{"formula": "tetragonal CaZn2Al6", "sg": "P4/mmm", "xc": "ML-r²SCAN", "bulk elastic modulus [GPa]": 72}
{"formula": "orthorhombic ordered Cs2Mg1.5Zn1.5Se4", "sg": "I222", "xc": "ML-r²SCAN+rVV10", "bulk elastic modulus [GPa]": 27.7}